Properties predicted by machine learning for possibly hypothetical materials (not calculations)

Calculations on YMgZnIn (#216) with ML-r²SCAN yield a bulk modulus B_0 of 61 GPa.

Calculations on a substitutional selenium impurity at the oxygen site in Mg2SiO4 (#62) with an ML model of the study of a defect (r2SCAN, against HSE06's band edges) (remark: further charges may be stable) yield a defect formation energy at mid-gap under the most favorable growth conditions of 2.25 eV.

Calculations on tetragonal NbP (101) covered by cubic TiPtGe (110) with ML-r2SCAN+rVV10 (remark: this method failed a lab check) yield a work of interfacial separation of 3.29 J/m2.

Calculations on amorphous Ga8As5S87 with ML-HSE (remark: a learned potential made the glass) yield a predicted E_gap (excl. tail states) of 2.65 eV.

With ML-r2SCAN+rVV10, we obtain for a-Zr37Si31C32 (at.%, density 2.629 g/cm³) (remark: a learned potential made the glass) an E of 189 GPa.

Calculations on HfNiFe2 (#11) with ML-r²SCAN yield an enthalpy of formation of -0.19 eV atom⁻¹.

With ML-HSE, we obtain for Cs2LiInAs2 (#72) a predicted energy band gap of 1.58 eV.

With ML-r2SCAN with HSE06 band edges, we obtain for LaSi on H-terminated diamond(111) (remark: this method failed a lab check) an n-SBH of 3.28 eV.